# Values estimated by a neural network for known or invented materials

At the ML-rev-vdW-DF2 level, SrMoON2 (Pna21) shows a predicted E<sub>gap</sub> of 0.96 eV. At the ML-r2SCAN+rVV10 with HSE06 band edges level, the Mo<sub>2</sub>B(001) [I4/mcm]/Zn<sub>2</sub>V<sub>2</sub>O<sub>7</sub>(021) [C2/m] interface (remark: this method failed a lab check) shows a Schottky barrier Φ<sub>n</sub> of 0.33 eV.